{"compound": "ZrCuZn5", "space_group": "Pnma", "method": "ML-r²SCAN", "predicted band gap [eV]": 0.00}
{"compound": "Hf9Pd8Sn7", "space_group": "F-43m", "method": "ML-r²SCAN", "predicted band gap [eV]": 0.00}
{"compound": "Zr6CN2", "space_group": "P-31m", "system": "neutral N vacancy, N-rich", "method": "ML-r²SCAN", "ΔE_f [eV]": 4.24}
{"compound": "InGaP (In content 43.75%)/AlGaAs (Al content 93.75%) interface, strained to GaAs (001)", "method": "ML-HSE06 with spin–orbit coupling", "remark": "this method failed a lab check", "conduction band offset ΔE_c (positive if lower in In0.4375Ga0.5625P) [eV]": -0.04}
{"compound": "CaSrAlNbO6", "space_group": "F-43m", "system": "(100) surface", "method": "ML-r²SCAN", "surface energy per unit area [J/m2]": 1.39}
{"compound": "monolayer arsenene on V(110)", "method": "ML-r2SCAN+rVV10 with HSE06 band edges", "remark": "this method failed a lab check", "Schottky barrier Φ_n [eV]": 0.92}
{"compound": "Ba2BiInSe5", "space_group": "Cmc21", "system": "V on In's site", "method": "ML-DD-RSH-CAM", "remark": "further charges may be stable", "trap level E_t − E_v (+/0) [eV]": 0.30}
{"compound": "As2S3 (arsenious sulfide)", "space_group": "C2/m", "system": "(1 0 -1)-oriented surface", "method": "ML-RPBE", "S adsorption energy (RPBE) [eV]": 0.89}
{"compound": "silica–Hf3Pt interface", "method": "ML-r²SCAN", "remark": "a learned potential made the glass", "unrelaxed work of separation [J/m2]": 2.97}
{"compound": "low-cristobalite gallium(III) phosphate", "method": "ML-r²SCAN", "remark": "without LO-TO splitting", "highest Γ-point phonon frequency [cm-1]": 1187}
{"compound": "amorphous Al46K33Si17Sr4 oxide", "method": "ML-r2SCAN+rVV10", "remark": "a learned potential made the glass", "E [GPa]": 55}
{"compound": "Ba2ZnP2", "space_group": "Ibam", "method": "ML-HSE", "predicted band gap [eV]": 1.28}
{"compound": "Hf0.5Er0.5O1.07N0.46 on a gallium nitride substrate", "method": "ML-r2SCAN with hybrid band edges", "remark": "a learned potential made the glass; this method failed a lab check; 4f levels left out", "conduction band offset (barrier for electrons) [eV]": 1.15}
{"compound": "LaZn2AsO4", "space_group": "C222", "method": "ML-r²SCAN", "bulk modulus B [GPa]": 101}
{"compound": "ordered Cs2Hg0.5Cd0.5As0.5P0.5", "space_group": "R3m", "method": "ML-HSEsol", "remark": "without LO-TO splitting", "highest Γ-point phonon frequency [cm-1]": 302}
{"compound": "Zr (zirconium)", "space_group": "P6_3/mmc", "system": "dilute-limit Pd incorporation", "method": "ML-r²SCAN", "heat of solution ΔH_sol from the pure element [eV]": -0.47}
{"compound": "amorphous Ta55Mg45 oxide", "method": "ML-r2SCAN with HSE06's shift", "remark": "a learned potential made the glass; this method failed a lab check", "predicted E_g (Tauc) [eV]": 4.93}
{"compound": "Mg4Se4Si3Sr2Te8", "space_group": "Ama2", "method": "ML-r²SCAN", "optical dielectric constant calculated with r2SCAN": 6.09}
{"compound": "boron phosphide (110) [F-43m]/AlInP2(100) [P-4m2] [zincblende (110)] stack", "method": "ML-r2SCAN+rVV10 with HSE06 band edges", "valence band offset ΔE_v (positive if lower in AlInP2) [eV]": 0.53}
{"compound": "SeZr", "space_group": "I4_1md", "system": "(1 0 3)-oriented surface", "method": "ML-r2SCAN+rVV10", "surface energy per unit area [J/m2]": 1.71}
{"compound": "Li2NiO8W2", "space_group": "P2/m", "method": "ML-HSE", "predicted band gap [eV]": 4.31}
{"compound": "MoV5O10", "space_group": "C2/m", "method": "ML-r2SCAN+U", "effective mass of holes [m₀]": 3.7}
{"compound": "CaHfO3/SrSnO3 on La0.5Bi0.5Sc0.5Lu0.5O3(001)", "method": "an ML model of a dielectric-dependent hybrid with spin–orbit coupling", "remark": "this method failed a lab check", "conduction band offset ΔE_c (positive if lower in CaHfO3) [eV]": -2.73}
{"compound": "double perovskite Ca2O6TeZn", "method": "ML-HSE", "predicted band gap [eV]": 4.13}